A fitted model's guesses for materials that may not exist

When VRh₁₅Ti₄ (P4/mmm, No. 123) is calculated with ML-DFT (r2SCAN), the ω_p,max is 5.44 eV.
We ran ML-r2SCAN+rVV10 shifted to the HSE06 gap on ZnC₄N₂F₁₈As₂ (P2₁/c, No. 14) and found that its photon energy at which the direct absorption coefficient reaches 1 μm⁻¹ is 8.23 eV.
We ran ML-DFT (r2SCAN) on PdCrS₄ (Imma, No. 74) and found that its C33 is 109 GPa.
We ran ML-DFT (r2SCAN) on Ga₂₀Y₁₁AsO₄₈ (P1, No. 1) and found that its v_m is 4.05 km/s.
When VTi₂CN₂ (Cm, No. 8) is calculated with ML-DFT (r2SCAN), the bulk modulus of elasticity is 276 GPa.
When a neutral O vacancy (V_O) in Pu₂CsO₆ (Fd3̄m, No. 227) is calculated with ML-DFT (r2SCAN), the vacancy-induced change in total magnetic moment is 2.143 μ_B.
We ran ML-DFT (r2SCAN) on Ca₈P₅Br (I4̄, No. 82) and found that its mean atomic volume is 24.3 A^3/atom.
We ran ML-hybrid DFT (HSE06) on Ca₅P₄O₁₅ (P3̄m1, No. 164) and found that its refraction index is 1.650.